Throughout this document, values are a machine-learned model's estimates of what the named functional would produce, not calculations or measurements. Some random noise has been added.

Within the estimated HSE06 approximation, the binding energy (separated minus paired, all defects neutral) for one Ca atom in place of a host Si atom adjacent to one Cu atom in place of a host Si atom in silicon takes the value about 1.7 eV.
For reference, the estimated HSE06 total binding energy (fully separated minus clustered, neutral charge states throughout) for the dopant-decorated vacancy MgSbV in germanium is 3.96 eV.
Applied to the Ta_Ge substitutional defect with one Mn atom in place of a host Si atom as its nearest neighbour in SiGe (remark: all defects neutral), estimated HSE06 gives the binding energy as 2.7 eV.
The estimated HSE06 functional places the binding energy (separated minus paired, all defects neutral) for Ge (Fd-3m) containing a single Ba atom replacing Ge and vanadium at a site normally held by Ge as nearest neighbours at about 2.5 eV.
We consider a complex of an extra Zn atom between lattice sites and a substitutional Ag atom at nearest-neighbour separation in Si, for which the estimated HSE06 neutral-pair binding energy (positive when the pair is more stable than its separate neutral parts) is 1.81 eV.
Property: pair binding energy; system: a single Ag atom replacing Si and the Cr interstitial in adjacent positions in the SiGe, ordered as zinc blende (the real alloy is random) lattice (remark: all defects neutral); estimated HSE06 value: 1.83 eV.
The entry for Fe occupying one Si site with F occupying one Ge site as its nearest neighbour in SiGe records the estimated HSE06 neutral-pair binding energy (positive when the pair is more stable than its separate neutral parts) as 1.99 eV.
When Cr at an interstitial site and H on the Si sublattice in adjacent positions in the SiGe (F-43m) lattice is treated with estimated HSE06, the pair dissociation energy (energy needed to split the neutral pair into isolated neutral defects) is 2.3 eV.
Property: total binding energy; system: a dopant-vacancy complex of composition SiB2V in germanium (remark: all defects neutral); estimated HSE06 value: 0.1 eV.
Going by estimated HSE06, the complex binding energy (sum of the two neutral formation energies minus that of the neutral pair) for an extra Ag atom between lattice sites in the first coordination shell of vanadium occupying one Si site in silicon should be 1.1 eV.
For the neutral-pair binding energy of As occupying one Ge site and Cr at an interstitial site in adjacent positions in the Ge (Fd-3m) lattice, estimated HSE06 yields 0.3 eV.
Turning to the vacancy-dopant cluster Sn2V in Si (Fd-3m) after capturing interstitial Li, the estimated HSE06 capture energy (drop in energy on adding one neutral interstitial to the neutral cluster) amounts to 1.08 eV.
With the estimated HSE06 functional, the pair binding energy (energy of the isolated neutral defects minus that of the neutral pair) for a defect pair in germanium with Pd substituting for Ge next to one N atom in place of a host Ge atom works out to 1.6 eV.
